At the ML-HSEsol level, CdSn3Mo3S11 (P-43m) shows a static dielectric constant κ of 10.9. At the ML-r²SCAN+rVV10 level, double-layer GeP2 (remark: this method failed a lab check) shows an interfacial work of separation of 0.301 J m⁻². According to ML-r²SCAN+rVV10, a-SiO2-MgO-P2O5 (22.7 mol% MgO and 8.1 mol% P2O5, balance SiO2) (remark: a learned potential made the glass) has a density of 2.41 g/cc. According to ML-r²SCAN, KNaAl2O(VO4)2 (Pnma) (remark: without LO-TO splitting) has a highest-frequency Γ mode without LO–TO splitting of 1062 1/cm. According to ML-HSE06, MgMnScO4 (P212121) has an optical dielectric constant of 4.08. At the ML model of the study of adsorption in HSE06 (starting from r²SCAN+rVV10's structures) level, the (010) surface plane of Ag2AuTaS4 (Pmn21) shows an E_ads of CO (HSE06) of -0.24 eV. According to ML-r²SCAN+rVV10 with HSE06 band edges, the SiO2(101) (I-42d)/MgAl2O4(100) (Fd-3m) interface has a valence-band edge of the film above that of the substrate of -0.69 eV. At the ML-r²SCAN+D3 level, a-As16Ga11Ge17S28Se28 (remark: a learned potential made the glass) shows an energy of formation of -0.27 eV per atom. According to ML-r²SCAN with HSE06 band edges, the point defect Li_Zn in ordered Cd0.25Zn0.75Se (P-43m) (remark: further charges may be stable) has an E(-1/0) - E_VBM of 0.12 eV. At the ML-r²SCAN+D4 level, AlV4Se9 (P3m1) shows an estimated band gap E_g of 0.00 eV. According to ML-r²SCAN with hybrid band edges, an amorphous Mg0.7Si0.3O0.95N0.24/GaAs stack (remark: a learned potential made the glass; this method failed a lab check) has a conduction band offset (insulator relative to the semiconductor) of 1.94 eV. According to ML-r²SCAN, the (100) surface of La5Pt2O12 (C2/m) has a work function φ of 2.97 eV.